Rough figures, taken from calculations and perturbed at random.

Property: valence band lineup (bottom layer measured from the top layer); system: HfNBr/GaGeTe bilayer (remark: this method failed a lab check: barrier for holes); approximate r2SCAN+rVV10 with HSE06 band edges value: 2.28 eV.
The approximate HSE06 hybrid DFT value of the E_m (3D) for Br migration by the interstitial mechanism in In2O3 (Ia-3, bixbyite, charge +1) is 0.88 eV.
For reference, the approximate r2SCAN meta-GGA (-2/-1) CTL above the VBM for substitutional C complexed with substitutional Au in Si (remark: at or just beyond a band edge in HSE06) is about 0.58 eV.
What does approximate r2SCAN meta-GGA give for the metastable (0/+1) CTL above the VBM of the H interstitial complexed with an In-for-Cd substitution in CdTe? 0.28 eV.
The short answer is that the approximate r2SCAN meta-GGA (0/+1) CTL above the VBM for the Al vacancy in AlN (remark: v_Al can rearrange into a lower defect) is about 0.49 eV.
Going by approximate r2SCAN meta-GGA, the vacancy formation energy for Ga migration by the vacancy mechanism in Rh (Fm-3m, fcc, on Rh's site, paired with a vacancy of Rh) should be 1.76 eV.
Modelling Li on Zn's site next to Na on Zn's site in wurtzite ZnO (P63mc) with approximate r2SCAN meta-GGA, one finds that the minimum computed energy of the pair at 4.56 Å relative to the pair at its shortest separation (total charge -2) is -0.13 eV.
Next is iridium in ruthenium at 900 K, where approximate r2SCAN meta-GGA puts the segregation energy at the most favorable site at about -0.07 eV.
Note that the approximate r2SCAN with HSE06 band edges n-type Schottky barrier height for Zr3In on 3C-SiC(001) (remark: this method failed its lab check) is 0.2 eV.
The approximate r2SCAN meta-GGA prediction for the migration energy for two-dimensional diffusion in the (0 0 1) plane of Be interstitial migration in YOF (R-3m, no. 166, rhombohedral, doubly positive) is about 0.9 eV.
With the approximate HSE06 hybrid DFT functional, the binding energy (positive means attraction) for neutral defects for a Sn-for-Si substitution complexed with a Ge-for-Si substitution in alpha-quartz SiO2 (P3221, no. 154) works out to -0.3 eV.
Evaluating the conduction band lineup (second layer measured from the first layer) for the junction between Sr0.5Pb0.5HfO3 and SrHf0.25Ti0.75O3 on LaAl0.25Sc0.75O3(001) (remark: this method failed a lab check: barrier for electrons) with approximate dielectric-dependent hybrid+SOC gives about -0.70 eV.
